compound	theory	remark	Schottky barrier to the conduction band [eV]
P63/mmc AuSn(10-11) on top of R3m GeTe(11-20)	ML-r²SCAN+rVV10 with HSE06 band edges	this method failed a lab check	0.62
Pnma MoGe2(101) on top of Fm-3m Li3Sb(100)	ML-r²SCAN+rVV10 with HSE06 band edges	this method failed a lab check	0.79
P63/mcm Mn5Ge3(0001) on top of R-3m GeSb2Te4(0001)	ML-r²SCAN+rVV10 with HSE06 band edges	this method failed a lab check	-0.05
Fm-3m Ca(100) on top of Ima2 Ba2In2O5(100)	ML-r²SCAN+rVV10 with HSE06 band edges	this method failed a lab check	-0.28
P4/mmm CoPt(100) on top of R-3m Ba3V2O8(01-15)	ML-r²SCAN+rVV10 with HSE06 band edges	this method failed a lab check	1.11
P42/mnm CoGa3(001) on top of F-43m GaSb(110), coincidence cell 3	ML-r²SCAN+rVV10 with HSE06 band edges	this method failed a lab check	0.60
C2/m Pt3Si(10-1) on top of P4mm PbTiO3(100)	ML-r²SCAN+rVV10 with HSE06 band edges	this method failed a lab check	0.81
I4/mmm Pt2Si(112) on top of Fm-3m ZrO2(110)	ML-r²SCAN+rVV10 with HSE06 band edges	this method failed a lab check	1.75
P63/mmc Cr2AlC(0001) on Pnma Ca2Sn(100)	ML-r²SCAN+rVV10 with HSE06 band edges	this method failed a lab check	0.07
Fd-3m LaMg2(100) on top of Pnma Ca3AsN(100)	ML-r²SCAN+rVV10 with HSE06 band edges	this method failed a lab check	0.58
P-6m2 MoP(10-11) on R-3m GeSb2Te4(0001)	ML-r²SCAN+rVV10 with HSE06 band edges	this method failed a lab check	-0.03
Fm-3m Ca(111) on P4/nmm BaHCl(001)	ML-r²SCAN+rVV10 with HSE06 band edges	this method failed a lab check	0.41
Pnma Pd3B(010) on top of C2/m Lu2Si2O7(010), coincidence cell 2	ML-r²SCAN+rVV10 with HSE06 band edges	this method failed a lab check	3.41
P4/mmm MnPt(110) on top of R-3m LiRhO2(0001)	ML-r²SCAN+rVV10 with HSE06 band edges	this method failed a lab check	1.59
P-6m2 MoC(10-10) on F-43m GaP(111)B, fit 2	ML-r²SCAN+rVV10 with HSE06 band edges	this method failed a lab check	1.26
Fm-3m Cu(111) on P21/c TaON(100)	ML-r²SCAN+rVV10 with HSE06 band edges	this method failed a lab check	0.35
R-3m Bi3Se4(0001) on top of Cc Cu2SiS3(010)	ML-r²SCAN+rVV10 with HSE06 band edges	this method failed a lab check	1.53
P63/mmc PtSn(10-10) on top of I-42d CuBSe2(110)	ML-r²SCAN+rVV10 with HSE06 band edges	this method failed a lab check	1.51
P4/mmm TiAl(110) on top of Fm-3m K2Te(110), coincidence cell 2	ML-r²SCAN+rVV10 with HSE06 band edges	this method failed a lab check	0.48
Fddd TiSi2(010) on top of I-42d AgAlTe2(110)	ML-r²SCAN+rVV10 with HSE06 band edges	this method failed a lab check	1.03
I4/mmm WSi2(101) on top of F-43m AgI(111)B	ML-r²SCAN+rVV10 with HSE06 band edges	this method failed a lab check	1.17
P63/mmc Zr(0001) on top of R-3m Bi2Te3(0001)	ML-r²SCAN+rVV10 with HSE06 band edges	this method failed a lab check	-0.60
P4/mmm NbIr(110) on top of Fm-3m YN(100)	ML-r²SCAN+rVV10 with HSE06 band edges	this method failed a lab check	-0.16
Cmcm ScGe2(021) on top of P-4m2 AlInP2(100) [zincblende (110)]	ML-r²SCAN+rVV10 with HSE06 band edges	this method failed a lab check	0.89